Estimated by a model fitted to DFT

Pm-3m ScAl3(111) on Pnnm FeSe2(001) was studied in ML-predicted r²SCAN+rVV10 (remark: this method failed a lab check: work of separation), where its interfacial work of separation equals 2.08 J m⁻².

Within ML-predicted r²SCAN+rVV10, KNdS2 (0001) [R-3m] grown on tin selenide (100) [Pnma] is found to have an interfacial work of separation of 0.27 J m⁻².

Within ML-predicted r²SCAN+rVV10, the B-terminated aluminium diboride-structured scandium diboride (11−21)–silver (001) interface (remark: this method has passed no lab check, and failed one on pairs that react) is found to have an interfacial work of separation of 2.22 J m⁻².

Pm-3m LaZn(111) on Fd-3m NdMg2(111) was studied in ML-predicted r²SCAN+rVV10, where its interfacial work of separation equals 1.86 J m⁻².

Within ML-predicted r²SCAN+rVV10, Pnma Ni2Si(001) on P63mc AlN(10-10) (remark: this method failed a lab check: work of separation) is found to have an interfacial work of separation of 2.76 J m⁻².

Within ML-predicted r²SCAN+rVV10, the litharge-structured lead(II) oxide (001)–lithium (110) interface (remark: this method failed a lab check: a work of adhesion's change between two substrates) is found to have an interfacial work of separation of 0.47 J m⁻².

Within ML-predicted r²SCAN+rVV10, Im-3m Na(110) on I-42m Cu2HgSiTe4(110) (remark: this method failed a lab check: work of separation) is found to have an interfacial work of separation of 1.3 J m⁻².

Within ML-predicted r²SCAN+rVV10, iron platinum (001) [P4/mmm] grown on HoRh (111) [Pm-3m] is found to have an interfacial work of separation of 4 J m⁻².

strontium chloride (111) [Fm-3m] grown on strontium hydride chloride (001) [P4/nmm] was studied in ML-predicted r²SCAN+rVV10, where its interfacial work of separation equals 0.28 J m⁻².

Within ML-predicted r²SCAN+rVV10, germanium (100) [Fd-3m] grown on calcium zirconate (010) [Pnma] is found to have an interfacial work of separation of 1.15 J m⁻².

TiAlN2 (110) [P4/mmm] [rock salt (100)] grown on trimolybdenum silicide (110) [Pm-3n] was studied in ML-predicted r²SCAN+rVV10, where its interfacial work of separation equals 2.68 J m⁻².

Within ML-predicted r²SCAN+rVV10, I4/mmm Pt2Si(112) on P4/nmm SrHBr(001) (remark: this method failed a lab check: work of separation) is found to have an interfacial work of separation of 0.38 J m⁻².